Estimated by a model fitted to DFT

3C-SiC, N on C's site next to Sb on Si's site by surrogate HSE06 -> defect-pair binding energy for N_C(+1) + Sb_Si(+1) + e⁻ → N_C–Sb_Si(+1) -0.21 eV
zinc-blende GaP, mobile interstitial Si in charge state +2 by surrogate r2SCAN -> migration barrier 1.18 eV
alpha-Al2O3 (R-3c), one Cu atom in an interstitial position and a single Zr atom replacing Al on neighbouring sites by ML-HSE06 -> binding energy (attraction positive) for Zr_Al(0) + Cu_i(+1) → Zr_Al–Cu_i(+1) 0.65 eV
cubic diamond (C), Sn_C-Na_i complex by ML-estimated HSE06 -> reaction energy gain for Sn_C(0) + Na_i(+1) → Sn_C–Na_i(+1) 0.03 eV